Estimates for ideal, clean interfaces

At the ML-estimated r2SCAN+rVV10 level, YB4 (100) grown on Mo (110) shows a work of separation of 3.13 J/m2.
According to ML-estimated r2SCAN+rVV10, C2/m GaTe(20-1) on Pnma SrZrO3(010) has a work of separation of 0.36 J/m2.
According to ML-estimated r2SCAN+rVV10, Pd (111) grown on BaTiF6 (10-10) (remark: this method failed a lab check: work of separation) has a work of separation of 0.37 J/m2.
According to ML-estimated r2SCAN+rVV10, TiSb2 (112) grown on CoSi (111) has a work of separation of 2.49 J/m2.
According to ML-estimated r2SCAN+rVV10, P6/mmm TiB2(10-12) on P63/mcm Ti5Si3(10-10) has a work of separation of 4.13 J/m2.
According to ML-estimated r2SCAN+rVV10, the rutile-type SiO2 (110)/Sr (001) interface (remark: this method failed a lab check: a work of adhesion's change between two substrates) has a work of separation of 1.33 J/m2.
According to ML-estimated r2SCAN+rVV10, NiSi2 (110) grown on TiO2 (110) [P42/mnm] (remark: this method failed a lab check: work of separation) has a work of separation of 0.77 J/m2.
At the ML-estimated r2SCAN+rVV10 level, I4/mmm TiGa3(001) on P42/n Zr3Si(100) shows a work of separation of 3.27 J/m2.
According to ML-estimated r2SCAN+rVV10, Ni(111) on TiSi-ended Ti5Si3(0001) (Mn5Si3 structure) (remark: this method has passed no lab check, and failed one on pairs that react) has a work of separation of 4.3 J/m2.
At the ML-estimated r2SCAN+rVV10 level, the WB (112)/CuZn (110) interface (remark: this method has passed no lab check, and failed one on pairs that react) shows a work of separation of 3.2 J/m2.
At the ML-estimated r2SCAN+rVV10 level, NiSi2 (110) grown on Cu3Au (100) shows a work of separation of 3.15 J/m2.
At the ML-estimated r2SCAN+rVV10 level, SrCO3 (001) grown on K3As (10-10) shows a work of separation of 0.54 J/m2.
At the ML-estimated r2SCAN+rVV10 level, SrIn2P2 (0001) grown on Ag5SbS4 (110) shows a work of separation of 1.37 J/m2.
At the ML-estimated r2SCAN+rVV10 level, the Y2Si2O7 (110)/Cu (111) interface (remark: this method failed a lab check: a work of adhesion's change between two substrates) shows a work of separation of 0.96 J/m2.
At the ML-estimated r2SCAN+rVV10 level, ZnSnP2 (100) grown on Si (110) shows a work of separation of 1.82 J/m2.
According to ML-estimated r2SCAN+rVV10, Au (111) grown on AuSn4 (001) has a work of separation of 1.46 J/m2.
At the ML-estimated r2SCAN+rVV10 level, Mo (110) grown on Ba2SnO4 (001) (remark: this method failed a lab check: work of separation) shows a work of separation of 0.82 J/m2.
At the ML-estimated r2SCAN+rVV10 level, ZrPtGe (101) grown on CoB (001) shows a work of separation of 3.64 J/m2.
According to ML-estimated r2SCAN+rVV10, Ir (100) grown on ScSe (100) has a work of separation of 3.44 J/m2.
At the ML-estimated r2SCAN+rVV10 level, P63/mmc Zr(0001) on P63/mmc Zn(0001) shows a work of separation of 2.83 J/m2.
According to ML-estimated r2SCAN+rVV10, CuSe2 (010) grown on SiO2 (001) [P41212] (remark: this method failed a lab check: work of separation) has a work of separation of 0.67 J/m2.
According to ML-estimated r2SCAN+rVV10, Ra (110) grown on t-ZrO2 (001) (remark: this method failed a lab check: work of separation) has a work of separation of 0.94 J/m2.
According to ML-estimated r2SCAN+rVV10, MoGe2 (001) grown on TaRu (110) has a work of separation of 4.24 J/m2.
According to ML-estimated r2SCAN+rVV10, ZrH2 (101) grown on NbPd3 (101) has a work of separation of 2.72 J/m2.